Estimates, from a fitted model

For each compound: ML-estimated fundamental band gap [electron volts]; ML-estimated Debye temperature [K]; ML-estimated bulk modulus B [GPa]; ML-estimated formation enthalpy [eV/atom]; ML-estimated volume per atom [Å³]
Pmn21 Cs1.6Rb0.4Ga2P2S9 3.38 210 19.9 -0.94 27.1
AlN<sub>0.9828</sub>S<sub>0.0172</sub> 6.03 940 208 -1.65 10.48
Rb<sub>1.5</sub>K<sub>1.5</sub>Tc<sub>2</sub>Cl<sub>8</sub> 2.04 150 11.9 -1.50 28.8
Ag<sub>7</sub>P<sub>3</sub>Se<sub>11</sub> 1.72 160 35.6 -0.17 23.7
RbZn4In5S12 2.69 250 45.3 -0.90 23.3
Tl<sub>4</sub>Ge(PS<sub>3</sub>)<sub>4</sub> 2.49 170 19.7 -0.42 25.1
Ni<sub>3</sub>Bi<sub>4</sub>S<sub>9</sub> 0.49 220 48.8 -0.40 20.5
NaNbAl<sub>2</sub>N<sub>4</sub> 3.46 610 130 -1.23 12.28
NaRbSe (P4/nmm, No. 129) 2.69 200 21.5 -1.29 30.8
La<sub>3</sub>YSe<sub>6</sub> 1.41 240 67 -2.22 26.9
ZnSbNO<sub>2</sub> 2.87 290 53 -1.01 15.41
GaSb<sub>0.96</sub>Bi<sub>0.04</sub> 0.57 260 56 -0.21 28.7
SrHN2 2.39 340 47.0 -0.51 13.57
BaTmGaO<sub>4</sub> 4.97 390 116 -3.18 14.64
CdPb<sub>2</sub>O<sub>2</sub>F<sub>2</sub> 3.28 200 51 -1.70 17.20
CuCdZrSe<sub>4</sub> 0.94 200 63 -0.94 23.8